Note: every value here is a machine-learned estimate of the named method's result; none was calculated or measured. Some random noise has been added.

System: Au(111)/MoN-ended δ-MoN-type MoN(11-20) with 8.1e14 O atoms per square centimetre between film and substrate (remark: not checked against measurements); functional: estimated r2SCAN; work of separation: about 0.11 J/m².
The entry for the interface between Pb(111) and ruthenium diboride-type RuB2(110) containing B at a coverage of 1.10 ML (remark: not checked against measurements) records the estimated r2SCAN interfacial work of separation as 0.8 J/m².
[estimated r2SCAN] The work of separation after relaxation for a film of Ni(111) on Hf-ended SrHfO3(010) (orthorhombic perovskite structure) with N at a coverage of 0.40 ML at the interface (remark: not checked against measurements) is 0.97 J/m².
Going by estimated r2SCAN, the work of separation (relaxed separated slabs minus the joined interface, per unit area, with the impurity on its preferred side) for CuPd(110) bonded to VN(001) (rock salt structure) with S at 2/3 monolayer coverage in between (remark: not checked against measurements) should be 1.0 J/m2.
Result for an interface holding Cl at 1/4 monolayer coverage between Sn(100) and LaOBr(001) (matlockite structure) (remark: this method failed a lab check: a work of adhesion's change between two substrates), estimated r2SCAN+rVV10 level, relaxed work of adhesion: 0.35 J/m².
When α-MoB-type WB(112) coated with Cr(110), with 2.6 C atoms per square nanometre at the boundary (remark: this method has passed no lab check, and failed one on pairs that react) is treated with estimated r2SCAN+rVV10, the relaxed separation work is about 3.8 J/m².
At the estimated r2SCAN+rVV10 level, the interfacial work of separation for a film of Ag(111) on Hf-ended aluminium diboride-type HfB2(0001) with 1.2e15 C atoms per square centimetre at the interface (remark: this method has passed no lab check, and failed one on pairs that react) is 1.74 J/m2.
Estimated relaxed film-substrate work of separation for VN(110) (rock salt structure) covered first with S impurities at 1.4e14 cm⁻² and then with Cr(110) (remark: this method has passed no lab check, and failed one on pairs that react) (estimated r2SCAN+rVV10): about 3.6 J/m².
System: NiAl(110) deposited over an amount of Ti equivalent to 0.58 ML on VB(101) (CrB structure) (remark: this method has passed no lab check, and failed one on pairs that react); functional: estimated r2SCAN+rVV10; interfacial work of separation: about 3.6 J/m².
